Estimated by a model fitted to DFT

compound, system, theory, binding energy (positive if they attract) (between neutral defects) [eV]
β-silicon nitride, pair made of a Fe interstitial and a Mn interstitial, estimated hybrid DFT (HSE06), 0.84